Machine-learning estimates (not calculations).

ML-DFT (r2SCAN) gives a (01-12)-oriented surface of K2CsInH6 (space group #166) a surface energy of 0.21 J/m².

ML-DFT (r2SCAN) predicts that Hf4RhIn (space group #12) has a plasma frequency of 3.40 eV.

ML-r2SCAN+rVV10 predicts that C9H13As5O3 (space group P-1) has a mean electron mass of 3.0 electron masses.

ML-r2SCAN+rVV10 with HSE06 band edges predicts that the P4/mbm Hf3Ge2(110)/Fm-3m MgO(100) interface (remark: this method failed a lab check) has an electron barrier of 2.26 eV.

an ML model of the study of adsorption in HSE06 (starting from r2SCAN's structures) gives a (210)-oriented surface of CeSnZn (space group #62) an adsorption energy of N by HSE06 of -1.00 eV.

ML-DFT (r2SCAN) gives SrCu3As2 (space group #12) a resistivity at 300 K of 47 μΩ cm.

ML-r2SCAN+rVV10 predicts that a (100)-oriented surface of LaCa3As3 (space group #62) has an ionization potential of 3.49 eV.

ML-r2SCAN with HSE06 band edges predicts that germanium substituting for selenium (Ge(Se)) in CdGa4As4Se (space group #160) (in the growth that favours it most) (remark: further charges may be stable) has a formation energy with Fermi level in mid gap of 1.44 eV.

ML-r2SCAN+rVV10 predicts that amorphous In–Zn–Sc–O (24.4 at.% In, 17.9 at.% Zn, 1.3 at.% Sc and 56.4 at.% O) (remark: a learned potential made the glass) has a formation energy of -1.75 eV/atom.

ML-DFT (r2SCAN) predicts that the B_Mg–Mg_B double antisite in Mg4BAsSe4 (space group #186) (charge: 0) has an energy to exchange two nearby atoms of 2.39 eV.

ML-DFT (r2SCAN) predicts that a neutral O vacancy in Hg15Ni13O28 (space group P-3) (O-rich) has a defect formation energy of 1.47 eV.

ML-DFT (r2SCAN) gives TaMoCo6 (space group Pmm2) a resistivity at 300 K of 48 μΩ cm.